Estimated by a model fitted to DFT

At the ML-HSE level, the complex formed by a copper substitutional on strontium and a nitrogen interstitial defect in tetragonal STO shows a binding energy of the complex (energy cost of separating the pair) for Fermi level at the host's own trapped hole's level of 1.39 eV. At the estimated HSE level, the complex formed by a potassium substitutional on gallium and a nitrogen self-interstitial in gallium nitride shows a binding energy of the complex (energy cost of separating the pair) for (K_{Ga}-N_{i})⁺ from K_{Ga}⁰ + N_{i}⁺ of 2.39 eV. According to estimated HSE, the complex formed by a germanium substitutional on silicon and a copper interstitial defect in 4H-silicon carbide has a binding energy of the complex (energy cost of separating the pair) for E_F at the CBM of 0.04 eV. According to ML-HSE, the complex formed by an indium substitutional on hafnium and a lanthanum substitutional on hafnium in monoclinic hafnia in P2_1/c (remark: shallow levels aren't counted) has an E(0/2-) - E_VBM of 1.31 eV. At the estimated HSE level, the complex formed by a gallium substitutional on magnesium and a chlorine interstitial defect in magnesium oxide shows a binding energy of the complex (energy cost of separating the pair) for (Ga_{Mg}-Cl_{i})²⁺ from Ga_{Mg}⁺ + Cl_{i}⁺ of -0.29 eV. At the surrogate HSE level, the complex formed by a beryllium interstitial defect and a cobalt interstitial defect in zinc selenide shows a binding energy of the complex (energy cost of separating the pair) for (Be_{i}-Co_{i})⁰ from Be_{i}⁰ + Co_{i}⁰ of 0.44 eV. According to surrogate HSE, the complex formed by an arsenic substitutional on oxygen and a barium substitutional on titanium in anatase (titanium dioxide) has a binding energy of the complex (energy cost of separating the pair) for Fermi level at the host's own trapped hole's level of -0.52 eV. At the ML-predicted HSE level, the complex formed by a hafnium vacancy and a lithium interstitial defect in ordered Hf0.5Zr0.5O2 in Pc (ordered alloy) (remark: shallow levels aren't counted) shows an E(0/-) - E_VBM of 1.5 eV.